Estimated by a model fitted to DFT

{"compound": "Rb2Te(111) with a K3AuO(110) overlayer", "method": "ML-predicted r²SCAN+rVV10", "work of separation [J/m²]": 0.46}
{"compound": "InTaO4(110) with a ThN(100) overlayer", "method": "ML-predicted r²SCAN+rVV10", "remark": "this method failed a lab check: work of separation", "work of separation [J/m²]": 2.8}
{"compound": "Ba3Nb2O8(0001) with a Ni3Se2(10-11) overlayer", "method": "ML-predicted r²SCAN+rVV10", "remark": "this method failed a lab check: work of separation", "work of separation [J/m²]": 0.35}
{"compound": "BaSiO3(001) with a Pa(110) overlayer", "method": "ML-predicted r²SCAN+rVV10", "remark": "this method failed a lab check: work of separation", "work of separation [J/m²]": 1.35}
{"compound": "RhSi(100) with a monoclinic MoO2(010) overlayer", "method": "ML-predicted r²SCAN+rVV10", "work of separation [J/m²]": 1.05}
{"compound": "Fm-3m LaH2(111) on P3121 BiPO4(0001)", "method": "ML-predicted r²SCAN+rVV10", "remark": "this method failed a lab check: work of separation", "work of separation [J/m²]": 1.73}
{"compound": "AlB2(10-12) with a VNi3(001) overlayer", "method": "ML-predicted r²SCAN+rVV10", "work of separation [J/m²]": 4.25}
{"compound": "ScB2(10-11) with a V3Sb(100) overlayer", "method": "ML-predicted r²SCAN+rVV10", "work of separation [J/m²]": 3.36}